compound; symmetry; theory; elastic constant C11 [GPa]
TiCr3Na3S8; Cm, monoclinic; ML-r²SCAN; 112
AuPd2AgGa2; I4/mmm, tetragonal; ML-r²SCAN; 169
TiRb2FrF7; P4/mbm, tetragonal; ML-r²SCAN; 51
CrYF6; R-3c, rhombohedral; ML-r²SCAN+U; 57
C6H14I3N2NaF8; P-1, triclinic; ML-r²SCAN+rVV10; 19
Pt4Mg2Ge; P4/mmm, tetragonal; ML-r²SCAN; 247
SrTaO3; Pm-3m; ML-r²SCAN+U; 409
Bi2Ca2Sr; P-3m1, trigonal; ML-r²SCAN+rVV10; 56
B6H6N4S2; P21/c, monoclinic; ML-r²SCAN+rVV10; 70
Ag2DySi2; I4/mmm, tetragonal; ML-r²SCAN; 174
Ga15In3Al6Ba; C222, orthorhombic; ML-r²SCAN; 88
ScInNb2O8; I-4m2, tetragonal; ML-r²SCAN; 312
Be2AgAu3; P4/mmm; ML-r²SCAN; 181
Bi12ScO20; I23; ML-r²SCAN; 113
AlRh2ZnSc4; R-3m, rhombohedral; ML-r²SCAN; 181
GaAgPtBa; R3m, rhombohedral; ML-r²SCAN; 120
PdAgLaSb2; P4/nmm, tetragonal; ML-r²SCAN; 114
Sn2ClF3; Cmcm, orthorhombic; ML-r²SCAN; 35
Sr2Zn7Si; P-4m2; ML-r²SCAN; 104
V2AuAgSr; Imm2, orthorhombic; ML-r²SCAN; 108
GaSi4N2H4Cl3; C2/c; ML-r²SCAN+rVV10; 49
Sn9In2Ba3; Immm, orthorhombic; ML-r²SCAN; 60
SnAgScF6; P3m1, trigonal; ML-r²SCAN+rVV10; 87
Au23Ru12Hf23Eu4Ca4; C2/m, monoclinic; ML-r²SCAN; 194
ScCuSiS4; P1, triclinic; ML-r²SCAN+rVV10; 109
CdNi6Cr; P4/mmm, tetragonal; ML-r²SCAN; 242
VCr2Si; P4/mmm; ML-r²SCAN; 336
Mn2Nb2La; I4/mmm, tetragonal; ML-r²SCAN; 133
strontium bromide; Cm, monoclinic; ML-r²SCAN+rVV10; 39
Zn6TaGe; P-421m, tetragonal; ML-r²SCAN; 188
GaNi2BaP; I4mm, tetragonal; ML-r²SCAN; 137
SrFe2SbN; I4mm; ML-r²SCAN; 144